# Neural-network predictions for materials that may not exist (not first-principles results)

With ML-r²SCAN+rVV10, we obtain for Al(OH)2Cl (P3m1) a largest phonon band gap of 2544 cm⁻¹.
Calculations on MgSnO2 (magnesium tin oxide) (I-42d) with ML-r2SCAN meta-GGA yield a largest phonon band gap of 32 cm⁻¹.
With ML-r²SCAN+U, we obtain for SrCoNb2O7 (strontium cobalt niobium oxide) (P-1) a largest phonon band gap of 22 cm⁻¹.
Calculations on YGa4N5 (yttrium gallium nitride) (Cmc21) with ML-r2SCAN meta-GGA yield a largest phonon band gap of 40 cm⁻¹.
Calculations on MnV2S6 (C2) with ML-r²SCAN+rVV10 yield a largest phonon band gap of 12 cm⁻¹.
Calculations on V6MgF12 (vanadium magnesium fluoride) (R-3) with ML-r2SCAN meta-GGA yield a largest phonon band gap of 12 cm⁻¹.
Calculations on VAsTe (Pbca) with ML-r2SCAN meta-GGA yield a largest phonon band gap of 9 cm⁻¹.
With ML-r2SCAN meta-GGA, we obtain for ZrSn2 intermetallic (Cmcm) a largest phonon band gap of 0 cm⁻¹.